Q: What does ML-r²SCAN+rVV10 give for Sr6Te3Se2S (space group C2/m) (at 300 K)?
A: The median vg (heat carriers) is 1.9 km/s.

Q: What does ML-DFT-r2SCAN give for Cu2ZnSnO2S2 (space group P-1) (at 300 K)?
A: The median vg (heat carriers) is 2.3 km/s.

Task: estimate the ML-r²SCAN+rVV10 result for BiScIn2S6 (space group P21/m) (at 300 K).
Answer: median vg (heat carriers) 1.8 km/s

Task: estimate the ML-r²SCAN+rVV10 result for orthorhombic Sr2ZnBiSb (space group Cmc21) (T = 300 K).
Answer: median vg (heat carriers) 1.6 km/s

Task: estimate the ML-DFT-r2SCAN result for orthorhombic Ra6Mg7F26 (space group Immm) (T = 300 K).
Answer: median vg (heat carriers) 1.9 km/s

Task: estimate the ML-r²SCAN+U result for CaCeCu2O4 (space group C2/m) (at 300 K).
Answer: median vg (heat carriers) 2.8 km/s

Q: What does ML-r²SCAN+U give for monoclinic Ba2Cu(BO3)2 (space group C2/m) (T = 300 K)?
A: The median vg (heat carriers) is 2.4 km/s.

Q: What does ML-r²SCAN+rVV10 give for tetragonal Zn4BeSe5 (space group I-4) (T = 300 K)?
A: The median vg (heat carriers) is 2.4 km/s.

Task: estimate the ML-r²SCAN+rVV10 result for rhombohedral Ba3P4 (space group R-3) (T = 300 K).
Answer: median vg (heat carriers) 2.1 km/s

Q: What does ML-DFT-r2SCAN give for cubic V3Sb2Te5 (space group I-43m) (T = 300 K)?
A: The median vg (heat carriers) is 2.4 km/s.

Task: estimate the ML-DFT-r2SCAN result for hexagonal Ce3PGeS7 (space group P63) (T = 300 K).
Answer: median vg (heat carriers) 2.4 km/s

Q: What does ML-r²SCAN+U give for triclinic K7Rb14U7Cu2PdO31 (space group P1) (T = 300 K)?
A: The median vg (heat carriers) is 1.9 km/s.

Q: What does ML-DFT-r2SCAN give for monoclinic ZnSnGa2O6 (space group C2/m) (T = 300 K)?
A: The median vg (heat carriers) is 3.2 km/s.

Task: estimate the ML-DFT-r2SCAN result for trigonal Ag2ScAlSe4 (space group P-3m1) (T = 300 K).
Answer: median vg (heat carriers) 2.2 km/s

Task: estimate the ML-DFT-r2SCAN result for triclinic BaBe(VO4)F (space group P-1) (T = 300 K).
Answer: median vg (heat carriers) 2.4 km/s

Task: estimate the ML-DFT-r2SCAN result for La3SnS6 (space group R-3) (at 300 K).
Answer: median vg (heat carriers) 2.1 km/s

Task: estimate the ML-r²SCAN+rVV10 result for hexagonal La3MgAlO7 (space group P63) (T = 300 K).
Answer: median vg (heat carriers) 2.9 km/s

Q: What does ML-r²SCAN+rVV10 give for monoclinic ordered SrSe0.2Te0.8 (space group C2/m) (T = 300 K)?
A: The median vg (heat carriers) is 1.8 km/s.

Q: What does ML-DFT-r2SCAN give for ScInNiO4 (space group P4122) (at 300 K)?
A: The median vg (heat carriers) is 3.3 km/s.

Q: What does ML-DFT-r2SCAN give for monoclinic SrScN2 (space group C2/m) (T = 300 K)?
A: The median vg (heat carriers) is 3.2 km/s.

Q: What does ML-DFT-r2SCAN give for rhombohedral NaScTe2 (space group R-3m) (T = 300 K)?
A: The median vg (heat carriers) is 1.8 km/s.

Q: What does ML-DFT-r2SCAN give for triclinic C13H18BrNO (space group P-1) (T = 300 K)?
A: The median vg (heat carriers) is 2.2 km/s.

Q: What does ML-DFT-r2SCAN give for YbAsO4 (space group I41/a) (at 300 K)?
A: The median vg (heat carriers) is 2.8 km/s.

Q: What does ML-DFT-r2SCAN give for triclinic Y16W7ReO48 (space group P1) (T = 300 K)?
A: The median vg (heat carriers) is 3.0 km/s.

Task: estimate the ML-r²SCAN+rVV10 result for rhombohedral CdIn4P4Se (space group R3m) (T = 300 K).
Answer: median vg (heat carriers) 2.0 km/s

Task: estimate the ML-DFT-r2SCAN result for monoclinic Nd3Ti2O8Cl (space group C2/c) (T = 300 K).
Answer: median vg (heat carriers) 2.6 km/s

Task: estimate the ML-DFT-r2SCAN result for Ga4Se3SO2 (space group P21/c) (at 300 K).
Answer: median vg (heat carriers) 1.9 km/s

Q: What does ML-r²SCAN+rVV10 give for tetragonal ordered Ba0.75Ca0.25Se (space group P4/mmm) (T = 300 K)?
A: The median vg (heat carriers) is 1.9 km/s.

Task: estimate the ML-DFT-r2SCAN result for ZnFeO2 (space group P63/mmc) (at 300 K).
Answer: median vg (heat carriers) 3.1 km/s

Q: What does ML-DFT-r2SCAN give for CuWO4 (space group I41/a) (at 300 K)?
A: The median vg (heat carriers) is 2.5 km/s.

Q: What does ML-DFT-r2SCAN give for monoclinic ScB3O6 (space group C2/c) (T = 300 K)?
A: The median vg (heat carriers) is 3.8 km/s.

Task: estimate the ML-DFT-r2SCAN result for rhombohedral Ra3ScIrO6 (space group R-3c) (T = 300 K).
Answer: median vg (heat carriers) 2.2 km/s